CsCrTe2 in R3m, Cr and Cs on each other's sites, charge: 0 by ML-r²SCAN → formation energy of a close antisite pair 3.77 eV
Si4Te3 in R-3m, Si and Te on each other's sites, charge: 0 by ML-r2SCAN+rVV10 → formation energy of a close antisite pair 0.85 eV
Y2AlZnTe2Rh3 in Ibam, Y/Rh site exchange, charge: 0 by ML-r²SCAN → formation energy of a close antisite pair 3.00 eV
Sn3RuSr in Pm-3n, Sr/Sn site exchange, charge: 0 by ML-r²SCAN → formation energy of a close antisite pair 1.51 eV
TiNbNi14 in P4/mmm, Ni and Nb on each other's sites, charge: 0 by ML-r²SCAN → formation energy of a close antisite pair 0.23 eV
BeB2 in P6/mmm, B/Be site exchange, charge: 0 by ML-r²SCAN → formation energy of a close antisite pair 2.25 eV
Zn11CoSc in C2/m, Sc/Co site exchange, charge: 0 by ML-r²SCAN → formation energy of a close antisite pair 1.64 eV
SnNaP in P63mc, P/Na site exchange, charge: 0 by ML-r2SCAN+rVV10 → formation energy of a close antisite pair 3.00 eV
cuspidine-type Ga2Pr4O9, Ga/Pr site exchange, charge: 0 by ML-r²SCAN → formation energy of a close antisite pair 3.08 eV
PrNiCu in P-62m, Ni and Cu on each other's sites, charge: 0 by ML-r²SCAN → formation energy of a close antisite pair 0.25 eV
In2AuSr in Cmcm, In/Au site exchange, charge: 0 by ML-r²SCAN → formation energy of a close antisite pair 0.65 eV
Sc2TeS2 in Immm, S and Te on each other's sites, charge: 0 by ML-r²SCAN → formation energy of a close antisite pair 0.24 eV